* AmCrTeO6 [P-31c]: ML-r2SCAN average LTC at room temperature excluding isotope scattering, from r2SCAN Boltzmann transport calculations 8.0 W/m-K
* Ca3Ni2Co3 [Pm]: ML-r2SCAN predicted band gap 0.00 eV